BeO (10-10)/MgTa2O6 (100) heterointerface
functional: ML-r²SCAN+rVV10 with HSE06 band edges
valence offset (film less substrate): 0.19 eV

amorphous Ti75Co25 oxide
functional: ML-r²SCAN+rVV10
remark: a learned potential made the glass
density: 4.22 g/cm³